melt-quenched amorphous Zr₂₁.₆La₆.₃Ti₄.₂B₂.₈O₆₅.₂ by ML-r²SCAN with HSE06's shift (remark: a learned potential made the glass; this method failed a lab check) → predicted Tauc-plot optical bandgap 4.61 eV
melt-quenched amorphous Si₂₁.₈Al₅.₅Zr₅.₂La₂.₁O₆₅.₄ by ML-r²SCAN with HSE06's shift (remark: a learned potential made the glass; this method failed a lab check) → predicted Tauc-plot optical bandgap 5.99 eV
melt-quenched amorphous Ti₁₉.₉Ba₁₂.₄Ge₃Si₂.₂O₆₂.₅ by ML-r²SCAN with HSE06's shift (remark: a learned potential made the glass; this method failed a lab check) → predicted Tauc-plot optical bandgap 4.51 eV
melt-quenched amorphous arsenic-antimony-tellurium (70 at.% As, 6 at.% Sb and 24 at.% Te) by ML-r²SCAN with HSE06's shift (remark: a learned potential made the glass; this method failed a lab check) → predicted Tauc-plot optical bandgap 0.61 eV
melt-quenched amorphous Al₂₂.₃Si₁₆.₂O₅₂.₉N₈.₆ by ML-r²SCAN with HSE06's shift (remark: a learned potential made the glass; this method failed a lab check) → predicted Tauc-plot optical bandgap 5.68 eV
melt-quenched amorphous indium-arsenic-selenium (15 at.% In, 34 at.% As and 51 at.% Se) by ML-r²SCAN with HSE06's shift (remark: a learned potential made the glass; this method failed a lab check) → predicted Tauc-plot optical bandgap 1.33 eV
melt-quenched amorphous hafnium-silicon-selenium (12 at.% Hf, 53 at.% Si and 35 at.% Se) by ML-r²SCAN with HSE06's shift (remark: a learned potential made the glass; this method failed a lab check) → predicted Tauc-plot optical bandgap 1.66 eV
melt-quenched amorphous Zr₂₆.₈Y₆.₈Si₂.₁O₅₆.₅N₇.₇ by ML-r²SCAN with HSE06's shift (remark: a learned potential made the glass; this method failed a lab check) → predicted Tauc-plot optical bandgap 4.00 eV
melt-quenched amorphous Ti₂₆.₈Zr₆.₉Ca₂.₇Si₁.₉O₃₇N₂₄.₇ by ML-r²SCAN with HSE06's shift (remark: a learned potential made the glass; this method failed a lab check) → predicted Tauc-plot optical bandgap 3.11 eV
melt-quenched amorphous Si₁₉Ge₁₁.₅B₃.₄O₆₆.₁ by ML-r²SCAN with HSE06's shift (remark: a learned potential made the glass; this method failed a lab check) → predicted Tauc-plot optical bandgap 5.94 eV
melt-quenched amorphous Hf₂₆.₄Y₄.₁Zr₂.₁B₁.₇O₆₅.₇ by ML-r²SCAN with HSE06's shift (remark: a learned potential made the glass; this method failed a lab check) → predicted Tauc-plot optical bandgap 5.45 eV
melt-quenched amorphous germanium-tellurium-selenium (43 at.% Ge, 35 at.% Te and 22 at.% Se) by ML-r²SCAN with HSE06's shift (remark: a learned potential made the glass; this method failed a lab check) → predicted Tauc-plot optical bandgap 0.56 eV